Machine-learning estimates, not calculations

film of TiTe₂ (0001) [P3̄m1] on TiSb₂ (101) [I4/mcm] by ML-predicted r2SCAN+rVV10 => work of separation W_sep 0.63 J m-2